Approximate values: calculated results with some random noise added.

Modelling migration of the Sb interstitial in hexagonal BeO (beryllium oxide) (P63mc, #186, wurtzite, -1 charge state) with approximate r2SCAN meta-GGA, one finds that the upper bound on the migration barrier (in all three dimensions) is 1.4 eV.
Next is S substituting for Si in plane 1 (site 1, 4 Si neighbors) at the a-Ti0.33Si0.67/Si interface, sample 2, where approximate r2SCAN (VASP, unrelaxed) puts the shift of the electron barrier at about -0.41 eV.
According to approximate r2SCAN meta-GGA, the unrelaxed work of separation for a-HfO2 with a crystalline Zr3TiN4 overlayer (remark: a learned potential made the glass) equals about 2.31 J/m².
In this work, the segregation energy (from the interior of Ge) for Sn substituting for Ge at the interface between GaAs and the Ge(110) substrate (1.46×10¹⁴ per cm²) at the approximate r2SCAN meta-GGA level is about -0.1 eV.
In the case of Cr (100)/monolayer TiS3 (remark: the sheet didn't stay whole), the unrelaxed work of separation from approximate r2SCAN+rVV10 is 6.7 J/m².
Here the lowest energy found relative to the nearest pair (charge +2, 4.78 Å apart) for the N_O–Mo_In complex in c-indium oxide is given by approximate r2SCAN meta-GGA as 1.2 eV.
